ML-DFT-r2SCAN predicts that the (101) surface of Fe2Pd3Ge5 (space group Ibam) has a work function φ of 4.66 eV.
ML-DFT-r2SCAN predicts that MnCoIrW (space group I4mm) has a modulus of rigidity of 117 GPa.
ML-r2SCANh predicts that Cu2HgGeSeGa3 (space group Pm) (remark: without LO-TO splitting) has a highest phonon wavenumber at q = 0 (without LO–TO splitting) of 259 cm^-1.
ML-DFT-r2SCAN predicts that CdGa4Se7 (space group C2/m) has a modulus of rigidity of 13.9 GPa.